* Hf2Ti3ZnGe4 (space group P42/mcm): ML-r²SCAN modulus of rigidity (G) 86 GPa
* monoclinic In2Mo3O12 (space group C2/c): ML-HSE high-frequency dielectric constant ε∞ 3.5
* Sr2IrO3 (space group Immm), neutral Ir vacancy, Ir-rich: ML-r²SCAN formation energy 0.0 eV
* trigonal PtS2(0001)/scheelite-type ZrGeO4(112) heterojunction: ML-r2SCAN+rVV10 with HSE06 band edges band offset VBM(PtS2) − VBM(ZrGeO4) 2.7 eV
* rhombohedral Ca4SnW2O12 (space group R-3): ML-r²SCAN high-frequency dielectric constant ε∞ 4.3
* monolayer MoSi2N4 on CuZn(110): ML-r2SCAN+rVV10 with HSE06 band edges (remark: this method failed a lab check) electron barrier height 0.9 eV
* orthorhombic K4Cu2SbAs (space group Amm2): ML-r2SCAN+rVV10 enthalpy of formation -0.4 eV per atom
* amorphous Ge38In32Zr30 oxide: ML-r2SCAN+rVV10 (remark: a learned potential made the glass) density 5.5 g/cm3
* orthorhombic CoFeGeO4 (space group Imma): ML-r2SCAN+U predicted Eg 1.4 eV
* tetragonal Rb2CuZnF6 (space group P4/mmm): ML-r²SCAN enthalpy of formation -2.6 eV per atom
* C16H14N4O (space group P21): ML-r2SCAN+rVV10 predicted Eg 2.9 eV
* orthorhombic MgZn2O3 (space group Imm2), H_i defect: ML-HSE (remark: further charges may be stable) (0/+1) donor level above the valence band 3.2 eV
* δ-NbN(100)/cubic YPt3(100) junction: ML-r2SCAN+rVV10 (remark: this method failed a lab check) ideal work of separation 3.2 J/m^2
* a-Al2O3-La2O3 (26 mol% La2O3, balance Al2O3): ML-r²SCAN (remark: a learned potential made the glass) low-frequency dielectric constant 13
* Cd4MnS5 (space group I-4m2): ML-r²SCAN average linear thermal expansion coefficient at 300 K 4 ppm/K
* Li3TaO4 (space group P2/c): ML-r2SCANh (remark: without LO-TO splitting) ω_max(Γ) 825 1/cm
* tetragonal Fe6Co3Ni7Pt3 (space group P4mm): ML-r2SCAN, quasi-harmonic to first order αV/3 at 300 K (r2SCAN) 11 ppm/K
* tetragonal Pd5Zn2 (space group I4/mmm): ML-r²SCAN bulk modulus B0 169 GPa
* tetragonal Mg14CdNiO16 (space group P4/mmm): ML-HSE predicted Eg 4.8 eV
* trigonal Ti3ReFe2 (space group P-3m1), (01-12) face: ML-RPBE H adsorption energy (RPBE) -1.0 eV
* Rb2TeSe2 (space group Cmc21), (100) surface: ML-r2SCAN+rVV10 surface energy σ 0.3 J/m^2
* a-HfO2-Sc2O3 (molar ratio 82.4:17.6): ML-r2SCAN+rVV10 (remark: a learned potential made the glass) Young's modulus 147 GPa
* rhombohedral Na2Ni3Cl8 (space group R-3m): ML-HSE predicted Eg 4.3 eV
* monoclinic KNa2In3I6 (space group C2/m): ML-r2SCAN+rVV10 average electron effective mass 0.5 m_0
* cubic KPN2 (space group P-43m): ML-rev-vdW-DF2 predicted Eg 3.7 eV
* monoclinic Sr5Ca5Eu2Sb8 (space group P2/m): ML-HSE predicted Eg 1.1 eV
* SrAgAu4 (space group Cmm2): ML-r2SCAN, quasi-harmonic to first order αV/3 at 300 K (r2SCAN) 17 ppm/K
* Cu(111) bonded to CuAlO2(01−12): ML-r2SCAN+rVV10 with HSE06 band edges electron barrier height 1.7 eV
* crystalline W3YN4 on amorphous HfO2 with 2 O/nm² between them: ML-r²SCAN (remark: a learned potential made the glass; this method failed a lab check) eWF 4.0 eV
* Cu2Cd3Cl8 (space group C2/m), (10-1) surface: ML-r²SCAN surface energy σ 0.2 J/m^2
* orthorhombic Hf3Ti4Sn4 (space group Immm), Ti–Sn exchange defect, charge: 0: ML-r²SCAN total energy change on exchanging the positions of two nearby atoms 1.8 eV
* tetragonal AgMnOS (space group P4/nmm), (001) face: ML-r²SCAN surface energy σ 0.4 J/m^2